Machine-learning estimates, not calculations

crystal  space group  case  functional  remark  result
monoclinic zirconia  #14  complex of Cu in an interstitial position and Be at the Zr position (Cu_{i}–Be_{Zr})  estimated DFT-HSE06  shallow levels aren't counted  double donor level (1+/2+) above Ev 0.73 eV
4H-silicon carbide  -  complex of O at the C position and In at the C position (O_{C}–In_{C})  ML-predicted DFT-HSE06  shallow levels aren't counted  double donor level (1+/2+) above Ev 0.7 eV
wurtzite gallium nitride  #186  complex of Mn in an interstitial position and H in an interstitial position (Mn_{i}–H_{i})  estimated DFT-HSE06  -  binding energy (H_{i}[1+] + Mn_{i}[0] -> (H_{i}-Mn_{i})[1+], energy released on pairing) 0.86 eV
ordered ferroelectric Hf0.5Zr0.5O2  -  Ta_{i} diffusion, 3+ charge state  ML-DFT-r2SCAN  -  migration barrier 2.37 eV
β-gallium oxide  -  Te_{i} diffusion, 6+ charge state  ML-DFT-r2SCAN  -  migration barrier 2.41 eV
diamond cubic silicon  #227  complex of Cr in an interstitial position and a substitutional Pd dopant (Cr_{i}–Pd_{Si})  ML-predicted DFT-HSE06  -  binding energy (Fermi energy at the valence band edge, energy released on pairing) 0.45 eV
α-alumina  #167  complex of Sc at the Al position and Li at the Al position (Sc_{Al}–Li_{Al})  ML-predicted DFT-HSE06  shallow levels aren't counted  double acceptor level (2-/1-) above Ev 1.62 eV
monoclinic hafnium oxide  -  In_{i} diffusion, 3+ charge state  surrogate DFT-HSE06  -  migration barrier 2.37 eV